Estimated by a model fitted to DFT

We ran ML-r2SCAN on Sn on interstitial sites carrying total charge +2 in zinc-blende CdTe and found that its kinetic barrier to long-range diffusion is 0.93 eV.
We ran ML-r2SCAN on the interstitial Ta atom in the +2 charge state in AlAs (F-43m) (zinc-blende) and found that its energy barrier for diffusion (excluding formation) is 2.07 eV.
When diffusing Ta interstitials [+2] in La2O3 (hexagonal) is calculated with ML-HSE06, the long-range migration barrier is 1.77 eV.
We ran ML-r2SCAN on the +1 state of the Cl_O–V_O complex in garnet Y3Al5O12 and found that its migration barrier is 3.59 eV.
When I_int with charge -1 in bixbyite In2O3 is calculated with ML-r2SCAN, the migration energy is 1.65 eV.
When K_Al with a neighbouring V_Al in the -5 charge state in Al2O3 (corundum) is calculated with ML-estimated HSE06, the migration barrier is 2.71 eV.
When Cd(Zr) diffusing via V(Zr) in charge state -6 in ZrO2 (monoclinic) is calculated with ML-estimated HSE06, the hopping barrier for long-range diffusion is 2.24 eV.
We ran estimated r2SCAN on the interstitial Cd atom [0] in ZnTe (zinc-blende) and found that its migration barrier is 0.74 eV.
When Mn interstitial with charge +4 in Ga2O3 (C2/m) (β-phase) is calculated with ML-estimated HSE06, the diffusion barrier is 1.35 eV.
We ran ML-r2SCAN on the interstitial Ru atom, q = +2 in BN (zinc-blende) and found that its hopping barrier for long-range diffusion is 3.2 eV.
We ran ML-r2SCAN on mobile interstitial Y in charge state +3 in wurtzite GaN and found that its migration barrier is 1.54 eV.
We ran surrogate HSE06 on interstitial Ti atoms in the +2 charge state in ZnS (F-43m) (zinc-blende) and found that its diffusion barrier is 1.25 eV.
We ran surrogate r2SCAN on the interstitial W atom, q = +2 in SiC (P63mc) (4H) and found that its diffusion barrier is 2.57 eV.
We ran estimated HSE06 on diffusing Ta interstitials in the +1 charge state in HfSiO4 (zircon-type) and found that its energy barrier for diffusion (excluding formation) is 0.72 eV.
We ran ML-estimated r2SCAN on interstitially diffusing Au [-1] in InP (F-43m) (zinc-blende) and found that its rate-limiting migration barrier is 0.73 eV.
We ran ML-predicted r2SCAN on the -1 state of vacancy-mediated P_Ga (V_Ga partner) in zinc-blende GaSb and found that its migration barrier is 1.95 eV.
We ran ML-r2SCAN on Re on interstitial sites in the -1 charge state in Si (Fd-3m) (diamond-cubic) and found that its rate-limiting migration barrier is 1.51 eV.
We ran ML-r2SCAN on the Ga_Ge–V_Ge complex carrying total charge 0 in germanium and found that its migration barrier is 1.14 eV.
When Hf_int in charge state +1 in zinc-blende BAs is calculated with ML-r2SCAN, the kinetic barrier to long-range diffusion is 2.78 eV.
We ran ML-predicted r2SCAN on Hf migration by the interstitial mechanism in WSe2 (P63/mmc) (bulk 2H, charge +4) and found that its migration energy is 1.57 eV.
When As_i in the +1 charge state in wurtzite ZnO is calculated with estimated HSE06, the migration barrier is 0.86 eV.
We ran ML-estimated r2SCAN on W migration by the interstitial mechanism in GaP (F-43m) (zinc-blende, charge +3) and found that its activation energy for migration is 1.67 eV.
We ran estimated r2SCAN on Sb_i with charge +3 in rhombohedral LiTaO3 and found that its long-range migration barrier is 2.06 eV.
When Te migration by the interstitial mechanism in HfZrO4 (Pc) (ordered ferroelectric, charge 0) is calculated with surrogate r2SCAN, the hopping barrier for long-range diffusion is 1.04 eV.
When B migration by the vacancy mechanism in Co (P63/mmc) (hcp, on Co's site, paired with a vacancy of Co) is calculated with surrogate r2SCAN, the long-range migration barrier is 0.76 eV.
When mobile interstitial Al, q = +1 in InGaAs2 (P-4m2) (ordered zinc-blende) is calculated with ML-r2SCAN, the migration barrier is 0.97 eV.
When interstitial N atoms in charge state +1 in YF3 (orthorhombic) is calculated with surrogate r2SCAN, the kinetic barrier to long-range diffusion is 0.95 eV.
We ran estimated HSE06 on Be on interstitial sites with charge 0 in SiO2 (P3221) (α-quartz) and found that its rate-limiting migration barrier is 1.44 eV.
We ran estimated r2SCAN on the Te_C-V_C pair in charge state -2 in C (diamond-cubic) and found that its migration enthalpy is 10.08 eV.
When diffusing Pd interstitials in charge state 0 in ZrSiO4 (zircon-type) is calculated with surrogate HSE06, the activation energy for migration is 0.12 eV.
We ran surrogate HSE06 on the Ga_O–V_O complex, q = +1 in TiO2 (rutile) and found that its activation energy for migration is 2.09 eV.
We ran surrogate r2SCAN on C on the O site paired with a O vacancy carrying total charge -2 in HfO2 (monoclinic) and found that its diffusion barrier is 3.23 eV.